Crystal, Symmetry, Theory, Remark, Result
amorphous Ga0.8Mg0.2O1.02Sb0.25 on 4H-SiC, -, ML-r²SCAN with hybrid band edges, a learned potential made the glass; this method failed a lab check, electron injection barrier -0.86 eV
tetragonal Pt₃Zn₂Al₂, I4/mmm, ML-DFT (PBEsol), -, formation enthalpy -0.74 eV atom⁻¹
In0.5Al0.5P0.875Sb0.125/Zn0.125Cd0.875S0.25Se0.75 on Zn0.25Mg0.75Se(110), -, ML-HSE06 + spin-orbit coupling, this method failed a lab check, conduction-band edge of Zn₀.₁₂₅Cd₀.₈₇₅S₀.₂₅Se₀.₇₅ above that of In₀.₅Al₀.₅P₀.₈₇₅Sb₀.₁₂₅ -0.74 eV
triclinic C₁₃H₁₆S₂O₄, P1̄, ML-r²SCAN+rVV10, -, mh* 8.7 m₀